Neural-network predictions for materials that may not exist.

## NbRuSb(110) covered by Ta(110)
ML-r²SCAN+rVV10 results
remark: this method failed a lab check
work of separation: 4.13 J/m²

## CoSn2/GaP(110) stack
ML-r²SCAN results
interface energy: 0.81 J/m²

## W(110)/ruthenium diboride-structured OsB2(110) interface
ML-r²SCAN+rVV10 results
remark: this method failed a lab check
work of separation: 5.16 J/m²

## Rb3AcBi2Se6 (space group C2/m), neutral point defect v_Se, Se-rich conditions
ML-r²SCAN+rVV10 results
defect formation energy: 3.08 eV

## W (space group Pm-3n), dilute Cu solute
ML-r²SCAN results
heat of solution from its element: 1.23 eV

## Li3SbSe4 (100) surface (space group Pmn21), from the bulk band edges
ML-r²SCAN results
ionization potential: 5.99 eV

## Rb2NiAs2 (space group Cmcm)
ML-r²SCAN results
shear modulus: 11.9 GPa

## amorphous Al2O3–Al3Sb interface
ML-r²SCAN results
remark: a learned potential made the glass; this method failed a lab check
effective work function: 3.66 eV

## Fe8Pt2Si (space group C2/m), one platinum and one iron atom with their lattice sites swapped, charge: 0
ML-r²SCAN results
energy to exchange two nearby atoms: 0.00 eV

## MgZn4YAlO8 (001) surface (space group P21/c)
ML-r²SCAN results
ionization potential: 6.14 eV

## TaTe2Br6 (space group P-1)
ML-r²SCAN+rVV10 results
energy of formation: -0.75 eV per atom

## Pd3Ir (space group Pm-3m)
ML-r²SCAN results
predicted band gap: 0.00 eV

## HgAl2Se4 (space group I-4), (100) surface, from the bulk band edges
ML-r²SCAN+rVV10 results
ionization potential: 6.98 eV

## Nd2O3(0001) on top of HfS2(0001)
ML-r²SCAN+rVV10 with HSE06 band edges results
remark: 4f levels left out
valence offset (film less substrate): 0.27 eV

## Sn3Ru (10-10) surface (space group P63/mmc)
ML-r²SCAN results
work function: 4.22 eV

## NpSnCl6 (14-50) surface (space group R-3)
ML-r²SCAN+rVV10 results
ionization potential: 6.81 eV